These notes report only estimates from a machine-learned model of what the named methods would give, not calculations or measurements. Some random noise has been added.

Based on estimated HSE06, the defect-defect binding energy for Ru on the Ga sublattice directly beside interstitial Cu in zinc-blende GaP (remark: all defects neutral) is estimated at about 0.53 eV.
Here the relaxed adhesion energy (work per area to split the interface, minimized over which surface keeps the impurity) for a film of Ag(001) on HfO2(210) (polar orthorhombic hafnia structure) with Cl at 7.0 atoms per nm² at the interface (remark: this method failed a lab check: a work of adhesion's change between two substrates) is given by estimated r2SCAN+rVV10 as 0.8 J/m².
Modelling a vacancy whose nearest neighbours include three P and one Mg in germanium with estimated HSE06, one finds that the total neutral-cluster binding energy is 6.55 eV.
For a film of W(110) on TaN(001) (rock salt structure) with a sheet density of 4.2e14 Zr atoms per cm² at the interface (remark: not checked against measurements), the estimated r2SCAN relaxed separation work is about 1.9 J/m².
Q: What is the estimated r2SCAN interfacial work of separation for FeSi-type CoSi(110) coated with Mo(110), with 0.75 ML of Mn at the boundary (remark: not checked against measurements)? A: about 4.5 J/m².
Estimated r2SCAN dopant segregation energy (positive if the dopant prefers the semiconductor interior to every interface site) for one F atom in an interstitial position at the buried interface of amorphous Al2Mg2O5-covered Si(001) (remark: an idealized interface; a learned potential made the glass): -2.10 eV.
The entry for the Pt(001)/rutile-type IrO2(100) interface after the addition of 8.3 S atoms per square nanometre (remark: this method has passed no lab check, and failed one on pairs that react) records the estimated r2SCAN+rVV10 impurity-modified work of separation as 1.06 J/m2.
This section concerns the Zn_i defect immediately neighbouring the vanadium-on-Si substitution in Si, whose pair binding energy (neutral charge states, negative if unbound) in estimated HSE06 is about 1.63 eV.
In the estimated HSE06 description of Ag at a site normally held by Si adjacent to a single Li interstitial in SiGe, the neutral binding energy (referenced to the two isolated neutral defects, positive if pairing is favoured) is about 1.3 eV.
Note that the estimated HSE06 binding energy for La2O3 with one S atom in an interstitial position sitting right next to Cl at a site normally held by O (remark: all defects neutral) is 2.6 eV.
Q: What is the estimated HSE06 neutral complex binding energy for the 1NN complex of Li at a site normally held by Cd with a single B interstitial in zinc-blende CdTe? A: 1.65 eV.
Within estimated r2SCAN+rVV10, the interfacial work of separation (both surfaces relaxed, impurity retained by the one that binds it more strongly) for the Os(0001)-on-ZnO(10-10) (wurtzite structure) interface carrying 11.9 atoms of C per square nanometre (remark: this method failed a lab check: a work of adhesion's change between two substrates) comes to 1.57 J/m2.
If you need the interfacial work of separation (both surfaces relaxed, impurity retained by the one that binds it more strongly) for an interface holding a sheet density of 8.2e14 B atoms per cm² between W(110) and Mo-ended CuAl2-type Mo2B(001) (remark: this method has passed no lab check, and failed one on pairs that react), estimated r2SCAN+rVV10 gives 5.7 J/m².
For the Sc_i defect bound to a dopant-vacancy complex of composition In3V in silicon, we find the estimated HSE06 neutral-interstitial binding energy to be about 1.7 eV.
